Estimated by a model fitted to DFT

At the estimated HSE06 level, an interstitial Fe atom adjacent to Ge on the Ga site in GaP shows a binding energy of the complex for Ge$_{\mathrm{Ga}}^{•}$ + Fe$_{\mathrm{i}}^{×}$ -> (Ge$_{\mathrm{Ga}}$–Fe$_{\mathrm{i}}$)$^{•}$ (energy cost of separating the pair) of 0.03 eV.

At the estimated HSE06 level, Be on the Al site adjacent to Ba on the Al site in alpha-Al$_2$O$_3$ in R$\bar{3}$c shows a binding energy of the complex for Ba$_{\mathrm{Al}}$′ + Be$_{\mathrm{Al}}$′ -> (Ba$_{\mathrm{Al}}$–Be$_{\mathrm{Al}}$)′′ (energy cost of separating the pair) of 0.08 eV.